Cd$_3$In$_2$Se$_6$ [P-3m1, no. 164] | ML-r2SCAN+rVV10 | K$_0$: 40.7 GPa